Q: What does ML-DD-r2SCANH with spin-orbit coupling give for monoclinic Bi₃LaAc₂Cs₆Se₁₂ (space group Pc, #7)?
A: The difference between the lowest direct and fundamental band gaps (E_dir − Eg) in DD-r2SCANH is 0.113 eV.